Estimated by a model fitted to DFT

An As_C-Sb_Si pair in 4H-SiC (P63mc) was studied in ML-predicted HSE (remark: shallow levels aren't counted), where its (+/2+) thermodynamic transition level above the valence band edge equals 2.78 eV.
A Fe_Hf-Mg_Hf pair in HfO2 (Pca21) was studied in estimated HSE (remark: shallow levels aren't counted), where its (−/0) thermodynamic transition level above the valence band edge equals 1.34 eV.
Within estimated HSE, La on Zr's site next to interstitial Cu in monoclinic ZrO2 (P21/c) is found to have an association energy (neutral defects, isolated defects minus complex) of 4.4 eV.
Within ML-HSE, Na on Al's site next to interstitial H in wurtzite AlN (P63mc) (remark: shallow levels aren't counted) is found to have a (−/0) thermodynamic transition level above the valence band edge of 1.16 eV.
Within surrogate HSE, a N_i-Si_i pair in Si is found to have an association energy (N_i^{-} + Si_i^{0} ⇌ (N_i-Si_i)^{-}, isolated defects minus complex) of 2.8 eV.
Within estimated HSE, a Si_O-Zn_Ti pair in anatase TiO2 (I41/amd) (remark: shallow levels aren't counted) is found to have a (0/2+) thermodynamic transition level above the valence band edge of 3.31 eV.
Within ML-predicted HSE, a Zr_Ga-Na_i pair in GaN is found to have an association energy (neutral defects, isolated defects minus complex) of -0.36 eV.
Within ML-predicted HSE, a Li_Al-N_O pair in α-Al2O3 (R-3c) is found to have an association energy (Li_Al^{0} + N_O^{3+} ⇌ (Li_Al-N_O)^{3+}, isolated defects minus complex) of 3.85 eV.
Sb on Ge's site next to interstitial Na in rutile GeO2 (P42/mnm) was studied in ML-predicted HSE, where its association energy (Sb_Ge^{+} + Na_i^{+} ⇌ (Sb_Ge-Na_i)^{2+}, isolated defects minus complex) equals -0.36 eV.
Cl on C's site next to Sn on C's site in C (Fd-3m) was studied in ML-predicted HSE, where its association energy (neutral defects, isolated defects minus complex) equals 1.47 eV.
Within estimated r²SCAN, Mo migration by the interstitial mechanism in HfSiO4 (I41/amd) (zircon-type, charge +1) is found to have a migration barrier of 0.86 eV.
Within estimated HSE, diffusion of interstitial Zn in β-Si3N4 (neutral) is found to have a migration barrier of 0.13 eV.